These calculated values have been blurred a little, so none is exact

## HfZrO4 (Pc), C on O's site next to Y on Zr's site, an ordered alloy
approximate HSE06 results
remark: C_O–Y_Zr(+5) has rearranged away from the named sites; C_O–Y_Zr(+5) may not be converged; the host may rearrange around C_O(+6); C_O(+6) may not be converged
binding energy ((C(O)–Y(Zr))^{5+} from C(O)^{6+} + Y(Zr)^{-}, > 0 is attractive): 1.3 eV